Machine-learning estimates, not calculations

* rock-salt magnesium monoxide (Fm3̄m, no. 225), interstitial palladium diffusion, charge state +1: ML-predicted r²SCAN migration barrier 0.47 eV
* zinc-blende GaP (F-43m), interstitial F next to interstitial H: surrogate HSE06 binding energy (energy cost of separating the pair) for Fermi level at the valence band maximum 0.4 eV
* rhombohedral lanthanum aluminium oxide (R3̄c, no. 167), interstitial manganese diffusion, charge state +3: surrogate r²SCAN migration barrier 1.51 eV
* β-Si3N4 (P63/m), P on Si's site next to Zr on Si's site: estimated HSE06 binding energy (energy cost of separating the pair) for P_Si⁻¹ + Zr_Si⁻¹ → (P_Si–Zr_Si)⁻² 0.77 eV